Rough figures, taken from calculations and perturbed at random

Crystal & Case & Theory & Remark & +8/+6 level relative to the VBM [eV] \\
\hline
monoclinic HfO2 & complex of C at an O site and S substituting for O & approximate HSE06 & the host may rearrange around C_O–S_O(+8); C_O–S_O(+8) may not be converged; C_O–S_O(+6) may not be converged; a level of C_O–S_O may be missing & 0.97 \\